# Output of a DFT surrogate for known or invented materials

Crystal  Space group  Functional  Result
SnTe2Se4  P-1, #2  ML-r2SCAN+rVV10  plasma frequency 1.43 eV
KNi2Se2  I4/mmm  ML-r2SCAN  plasma frequency 2.40 eV
CaAuZn2Al  Imm2, #44  ML-r2SCAN  plasma frequency 6.53 eV
Zr7Ta15Si2Ge7N4  P1  ML-r2SCAN, from the Fermi surface  mean plasma frequency 2.34 eV
Sr2PdSn2  C2/m, #12  ML-r2SCAN  plasma frequency 2.97 eV
ScHf3Be4Ge4  P-6m2, #187  ML-r2SCAN  plasma frequency 3.79 eV
MgW2H4  Immm  ML-r2SCAN  plasma frequency 4.35 eV
Fe3Bi2Si  P63/mmc  ML-r2SCAN  plasma frequency 3.72 eV
Ca2Ir2Pd  Immm, #71  ML-r2SCAN  plasma frequency 4.86 eV
Hf2Pd9Cu  P63cm, #185  ML-r2SCAN  plasma frequency 3.48 eV
Sc4GeSe2O  P2/m, #10  ML-r2SCAN  plasma frequency 3.20 eV
BaCo3Ge2  P63/mmc, #194  ML-r2SCAN  plasma frequency 3.49 eV
FeNi9Sn2  P4/mmm, #123  ML-r2SCAN  plasma frequency 2.68 eV
TiTaCr4  F-43m, #216  ML-r2SCAN  plasma frequency 4.50 eV
La6Co2Tc4Pd5O  P-3m1, #164  ML-r2SCAN  plasma frequency 2.10 eV
La2RuGa3Si4  P-4m2, #115  ML-r2SCAN  plasma frequency 3.77 eV
MgTi2Rh3  P4/mmm, #123  ML-r2SCAN  plasma frequency 3.59 eV
Mg2Ag9Ga  P4/mmm, #123  ML-r2SCAN, from the Fermi surface  mean plasma frequency 7.44 eV
CaRhAl4In2  P4/mmm, #123  ML-r2SCAN  plasma frequency 4.64 eV
HoZn3BPd3Pt7  R3, #146  ML-r2SCAN  plasma frequency 2.90 eV
Y2FeAl3  R-3m  ML-r2SCAN  plasma frequency 3.58 eV
ScZr4P5  R-3m, #166  ML-r2SCAN  plasma frequency 4.88 eV
Zn2Fe3NiRh9  Pm, #6  ML-r2SCAN  plasma frequency 3.20 eV
Mg4Zn6In3Ag8  C2/m, #12  ML-r2SCAN  plasma frequency 6.00 eV